Surrogate-model predictions

* theta-alumina, aluminum-site boron complexed with aluminum-site silicon (BAl–SiAl): ML-HSE (remark: shallow levels aren't counted) charge-state transition level (+1/+2) referenced to the VBM 0.11 eV